Values estimated by a neural network for possibly hypothetical materials (not simulated directly):

HfAuIn in Cmme by ML-DFT-r2SCAN -> intrinsic resistivity at 300 K 30 uOhm cm
Ba2K3P in No. 166 by ML-PBEsol+SOC -> intrinsic resistivity at 300 K 24 uOhm cm